amorphous Ge49Al44Zr7 oxide was studied in ML-r2SCAN (remark: a learned potential made the glass), where its static dielectric constant equals 8.9.
Within ML-r2SCAN, amorphous Ga5Ge24As7S64 (at.%) (remark: a learned potential made the glass) is found to have a static dielectric constant of 7.27.
amorphous N69Si31 (2.884 g/cc) was studied in ML-r2SCAN (remark: a learned potential made the glass), where its static dielectric constant equals 8.3.
amorphous Si61Nb39 oxynitride with 50% N was studied in ML-r2SCAN (remark: a learned potential made the glass), where its static dielectric constant equals 12.9.
Within ML-r2SCAN, amorphous Si59La22Zr19 oxide (remark: a learned potential made the glass) is found to have a static dielectric constant of 10.6.
Within ML-r2SCAN, amorphous Hf0.52Sc0.48O1.302N0.305 (remark: a learned potential made the glass) is found to have a static dielectric constant of 22.0.
amorphous (HfO2)0.594(Al2O3)0.232(La2O3)0.058(SiO2)0.116 was studied in ML-r2SCAN (remark: a learned potential made the glass), where its static dielectric constant equals 14.4.
Within ML-r2SCAN, amorphous In75Zn14W11 oxide (remark: a learned potential made the glass) is found to have a static dielectric constant of 17.2.
amorphous Si0.65La0.35O1.327N0.332 was studied in ML-r2SCAN (remark: a learned potential made the glass), where its static dielectric constant equals 12.3.
amorphous (HfO2)0.656(TiO2)0.269(B2O3)0.075 was studied in ML-r2SCAN (remark: a learned potential made the glass), where its static dielectric constant equals 18.8.
amorphous Ca30Te24Se46 (at.%) was studied in ML-r2SCAN (remark: a learned potential made the glass), where its static dielectric constant equals 18.8.
amorphous (La2O3)0.3(Y2O3)0.238(WO3)0.231(GeO2)0.231 was studied in ML-r2SCAN (remark: a learned potential made the glass), where its static dielectric constant equals 18.8.
amorphous Sn35As14Te5Se46 (at.%) was studied in ML-r2SCAN (remark: a learned potential made the glass), where its static dielectric constant equals 28.1.
Within ML-r2SCAN, amorphous Al0.76Zr0.24O1.08N0.36 (remark: a learned potential made the glass) is found to have a static dielectric constant of 13.0.
Within ML-r2SCAN, amorphous (Ta2O5)0.639(ZrO2)0.319(Bi2O3)0.042 (remark: a learned potential made the glass) is found to have a static dielectric constant of 20.2.
amorphous H53Ti47 oxide was studied in ML-r2SCAN (remark: a learned potential made the glass), where its static dielectric constant equals 18.8.
Within ML-r2SCAN, amorphous (HfO2)0.86(GeO2)0.14 (remark: a learned potential made the glass) is found to have a static dielectric constant of 17.3.
Within ML-r2SCAN, amorphous (SiO2)0.625(B2O3)0.25(ZnO)0.125 (remark: a learned potential made the glass) is found to have a static dielectric constant of 4.22.
amorphous Mo48Hf28Ti24 oxynitride with 36% N was studied in ML-r2SCAN (remark: a learned potential made the glass), where its static dielectric constant equals 24.6.
Within ML-r2SCAN, amorphous Sr0.52Y0.28B0.2O0.158N0.721 (remark: a learned potential made the glass) is found to have a static dielectric constant of 15.7.
Within ML-r2SCAN, amorphous Te60In22Ge12Y6 oxide (remark: a learned potential made the glass) is found to have a static dielectric constant of 16.7.
amorphous Si30Zn29Ga28Mg13 oxide was studied in ML-r2SCAN (remark: a learned potential made the glass), where its static dielectric constant equals 8.9.
amorphous (GeO2)0.547(BaO)0.335(Al2O3)0.117 was studied in ML-r2SCAN (remark: a learned potential made the glass), where its static dielectric constant equals 9.9.
Within ML-r2SCAN, amorphous (ZrO2)0.78(Ga2O3)0.22 (remark: a learned potential made the glass) is found to have a static dielectric constant of 19.2.
amorphous Bi77Si23 oxynitride with 25% N was studied in ML-r2SCAN (remark: a learned potential made the glass), where its static dielectric constant equals 23.5.
amorphous (ZrO2)0.599(Nb2O5)0.274(TiO2)0.127 was studied in ML-r2SCAN (remark: a learned potential made the glass), where its static dielectric constant equals 23.6.
amorphous Si74Al26 oxynitride with 53% N was studied in ML-r2SCAN (remark: a learned potential made the glass), where its static dielectric constant equals 7.44.
Within ML-r2SCAN, amorphous (Ta2O5)0.575(ZrO2)0.236(BaO)0.189 (remark: a learned potential made the glass) is found to have a static dielectric constant of 18.8.
amorphous In68Ga17Zn15 oxide was studied in ML-r2SCAN (remark: a learned potential made the glass), where its static dielectric constant equals 15.2.
Within ML-r2SCAN, amorphous Ni64Na32B4 oxide (remark: a learned potential made the glass) is found to have a static dielectric constant of 10.2.
amorphous (SnO2)0.824(In2O3)0.118(Ta2O5)0.059 was studied in ML-r2SCAN (remark: a learned potential made the glass), where its static dielectric constant equals 15.4.
Within ML-r2SCAN, amorphous Ni73Si27 oxynitride with 12% N (remark: a learned potential made the glass) is found to have a static dielectric constant of 9.7.